Learned estimates of DFT results for possibly hypothetical materials.

Calculations on Li3GdSi2O7 in P6_3/mcm with ML-r2SCAN shifted to the HSE06 gap yield an Abbe number Vd of 66.
With ML-r2SCAN+U shifted to the HSE06 gap, we obtain for Ac2MgNiO6 in R-3 an Abbe number Vd of 9.7.
Calculations on Lu2Te2FCl in Pmm2 with ML-r2SCAN+rVV10 shifted to the HSE06 gap yield an Abbe number Vd of 8.8.
Calculations on C15H12Ba2O6 in P-1 with ML-r2SCAN+rVV10 shifted to the HSE06 gap yield an Abbe number Vd of 28.2.
Calculations on Ge2Ta2O8(SO4) in Cc with ML-r2SCAN shifted to the HSE06 gap yield an Abbe number Vd of 40.8.
Calculations on Na2LuWF8 in Cmmm with ML-r2SCAN+U shifted to the HSE06 gap yield an Abbe number Vd of 62.3.
With ML-r2SCAN+U shifted to the HSE06 gap, we obtain for RbCdCrF6 in Imma an Abbe number Vd of 67.
Calculations on Cd2Ni2H3PtF15 in P-3m1 with ML-r2SCAN+U shifted to the HSE06 gap yield an Abbe number Vd of 50.5.
Calculations on CsLiPuO3 in P2_1/m with ML-r2SCAN shifted to the HSE06 gap yield an Abbe number Vd of 14.7.
With ML-r2SCAN+U shifted to the HSE06 gap, we obtain for BiNiAl3O7 in Aem2 an Abbe number Vd of 31.9.
Calculations on C14H20ClIrAs2Se in P-1 with ML-r2SCAN+rVV10 shifted to the HSE06 gap yield an Abbe number Vd of 16.3.
With ML-r2SCAN+rVV10 shifted to the HSE06 gap, we obtain for CsKHCl3 in Cmcm an Abbe number Vd of 49.0.
With ML-r2SCAN+rVV10 shifted to the HSE06 gap, we obtain for K3NaMgCl6 in R-3c an Abbe number Vd of 51.6.
Calculations on Li2UTeO7 in P2_1/c with ML-r2SCAN shifted to the HSE06 gap yield an Abbe number Vd of 28.2.
Calculations on LiAgCaBr4 in P-3 with ML-r2SCAN shifted to the HSE06 gap+SOC yield an Abbe number Vd of 30.6.
With ML-r2SCAN shifted to the HSE06 gap, we obtain for K8Ba16Pu7NpO48 in I4/mmm an Abbe number Vd of 17.9.
With ML-r2SCAN+rVV10 shifted to the HSE06 gap, we obtain for C10H15ClCuN2O2Se in P-1 an Abbe number Vd of 23.4.
Calculations on ScNbO4 in I41/a with ML-r2SCAN shifted to the HSE06 gap yield an Abbe number Vd of 31.2.
Calculations on KYbP2S7 in P2_1/c with ML-r2SCAN shifted to the HSE06 gap yield an Abbe number Vd of 12.6.
Calculations on CdCrF5 in C2/c with ML-r2SCAN+U+rVV10 shifted to the HSE06 gap yield an Abbe number Vd of 61.5.
With ML-r2SCAN+rVV10 shifted to the HSE06 gap, we obtain for Rb6IBr5 in C2/m an Abbe number Vd of 35.6.
With ML-r2SCAN+rVV10 shifted to the HSE06 gap, we obtain for C6H12NiN6O10 in P-1 an Abbe number Vd of 38.0.
Calculations on MnLaF6 in P4/nmm with ML-r2SCAN+U shifted to the HSE06 gap yield an Abbe number Vd of 49.8.
With ML-r2SCAN shifted to the HSE06 gap, we obtain for NaYMo2O8 in P-3m1 an Abbe number Vd of 30.2.